README: all listed values are machine-learned estimates of what the stated method would give and should not be cited as calculations or measurements. Some random noise has been added.

Within estimated r2SCAN+rVV10, the relaxed work of separation (impurity left on the energetically preferred surface) for an overlayer of RuAl(110) on rhombohedral oxyfluoride-type YOF(0001) with N at an areal density of 14.1 nm^-2 at the buried interface (remark: this method failed a lab check: a work of adhesion's change between two substrates) comes to 0.2 J/m².
Estimated r2SCAN+rVV10 | V(110)/V-ended 211 MAX-type V2AlC(0001) with 4.4e14 atoms/cm² of B between film and substrate (remark: this method has passed no lab check, and failed one on pairs that react) | interfacial work of separation (both surfaces relaxed, impurity retained by the one that binds it more strongly) | 5.93 J/m2
Based on estimated r2SCAN, the impurity-modified work of separation for NaF(001) (rock salt structure) coated with Au(001), with 0.46 ML of H at the boundary (remark: not checked against measurements) is estimated at about 0.0 J/m2.
The relaxed adhesion energy (work per area to split the interface, minimized over which surface keeps the impurity) that estimated r2SCAN+rVV10 assigns to a film of W(110) on δ-MoN-type MoN(10-11) with N impurities at 1.2e15 cm⁻² at the interface (remark: this method has passed no lab check, and failed one on pairs that react) is about 2.79 J/m².
Here the relaxed film-substrate work of separation for the Nb(110)-on-rock salt-type TiN(110) interface carrying 3.4 atoms/nm² of H (remark: this method has passed no lab check, and failed one on pairs that react) is given by estimated r2SCAN+rVV10 as 3.5 J/m2.
Turning to In(101) bonded to Si2N2O(010) (sinoite structure) with 10.5 atoms/nm² of Ti in between (remark: not checked against measurements), the estimated r2SCAN work of adhesion (energy per area to part the interface into relaxed surfaces, leaving the impurity where the energy is lower) amounts to 2.1 J/m².
The estimated r2SCAN+rVV10 number for the relaxed separation work of the Ni(111)/Ti-ended 312 MAX-type Ti3AlC2(0001) interface with S at an areal density of 7.7 nm^-2 (remark: this method has passed no lab check, and failed one on pairs that react) is 2.38 J/m².
In this work, the relaxed separation work (lower of the values for leaving the impurity on the film or on the substrate) for Rh(111) on rock salt-type LiF(001) with 0.43 ML of S between them (remark: not checked against measurements) at the estimated r2SCAN level is 0.2 J/m².
For a system consisting of CuZn(110)/N-ended tungsten carbide-type TaN(0001) with Al at 14.1 atoms per nm² between film and substrate (remark: not checked against measurements), the estimated r2SCAN relaxed separation work is 2.6 J/m2.
The estimated r2SCAN+rVV10 number for the work of separation (relaxed separated slabs minus the joined interface, per unit area, with the impurity on its preferred side) of the Ni(001)/Pd-ended delafossite-type PdCoO2(0001) stack with O at an areal density of 2.1 nm^-2 between the layers (remark: this method has passed no lab check, and failed one on pairs that react) is about 4.2 J/m2.
